These calculated values have been blurred a little, so none is exact.

Estimated migration barrier (in all three dimensions) for diffusion of interstitial Sn in magnesium oxide (q=+4) (approximate HSE06): 3.25 eV.
Going by approximate HSE06 with spin–orbit coupling, the electron barrier from the first layer into the second for the HgₓZn₁₋ₓTe (x = 0.625)/MgTe heterojunction (substrate: MgTe(001)) should be 1.50 eV.
Here the hole barrier for a film of Ta₄N₅(100) on CaB₂O₄(101) (remark: this method failed a lab check: a barrier's change between two metals on one substrate) is given by approximate r2SCAN+rVV10 with HSE06 band edges as 4.56 eV.
Going by approximate PBE0, the transition level above valence band (0/-1) for Al_Sc-Al_Sc in cubic scandia should be about 6.27 eV.
The short answer is that the approximate HSE06 segregation energy (from the interior of Si) for In in place of Ge or Si at the interface of Si0.5Ge0.5 on Si(001) (1.69×10¹⁴ per cm²) (remark: the alloy is an ordered stand-in) is -0.28 eV.
Approximate HSE06 predicts the migration barrier (in all three dimensions) for diffusion of the La_Al-V_Al complex in aluminum arsenide (q=-3) to be 2.3 eV.
The approximate HSE06 with spin–orbit coupling data give the hole barrier from the first layer into the second for MgS0.0625Se0.9375/InP on InP(110) as about -1.62 eV.
Approximate r2SCAN+rVV10 with HSE06 band edges predicts the hole barrier from the lower sheet into the upper for a MoₓW₁₋ₓTe₂ (x = 0.25)/WSSe van der Waals heterostructure (remark: this method failed a lab check: barrier for holes) to be about -0.65 eV.
Using approximate HSE06 (VASP, unrelaxed, k points: 2), we find that the shift of the electron barrier for Ga for Si in plane 2 (site 2, with 1 Ti, 2 Ge and 2 Si as neighbours) at a contact of amorphous Ti0.50(Si,Ge)0.50 on Si0.5Ge0.5, sample 2 is about 0.29 eV.
Based on approximate HSE06, the metastable transition level below conduction band (0/-1) for Hᵢ-V_Hf in hafnium silicate (No. 141) is estimated at about 6.2 eV.
For the transition level above valence band (0/-1) of O_N-O_N in disilicon dinitride oxide (No. 36) (remark: the host may rearrange around O_N–O_N(0); the host may rearrange around O_N–O_N(-1)), approximate PBE0 yields about 6.2 eV.
The approximate r2SCAN+rVV10 with HSE06 band edges prediction for the conduction offset (film less substrate) of BaTe(100) with a Sr₂TiO₄(001) overlayer is about 0.48 eV.
